Estimates, from a fitted model

For each compound: ML-estimated Debye temperature θ_D [K]; ML-estimated volume per atom [Å³/atom]; ML-estimated hardness [GPa]; ML-estimated formation enthalpy [eV/atom]; ML-estimated melting point [K]
Pt3Mg14 | 306, 19.86, 3.5, -0.36, 1160
CoGeO2 | 383, 12.25, 5.7, -1.35, 1331
Ge6Mg4Sc7 | 426, 19.68, 6.1, -0.77, 1824
RuO | 446, 10.70, 10, -0.73, 1683
MnPRu2 | 394, 12.76, 8, -0.48, 1765
Rh15Ir2Te11.25S3.75 | 228, 18.32, 4.3, -0.38, 1355
LaNi2NGe | 360, 14.71, 6.1, -0.79, 1591
Ti2AlC0.8N0.2 | 702, 13.66, 5.7, -0.81, 2227
B6P0.96Sb0.04 | 1207, 8.83, 31, -0.35, 2422
MgRuPO | 422, 13.25, 7.5, -1.56, 1612
I4/mmm LaBaMgO4 | 401, 15.04, 6.4, -3.24, 1915
LaFe4Ge8 | 372, 15.78, 6.8, -0.27, 1300
LuPdSn | 249, 20.8, 4.2, -0.93, 1738
La0.3Ce0.7FeGe3 | 302, 18.63, 4.8, -0.53, 1345
KInCuO3 | 356, 14.31, 4.6, -1.50, 1535
Mg0.06Sn0.4Te0.25Pb0.54Se0.75 | 185, 29.1, 0.62, -0.47, 1061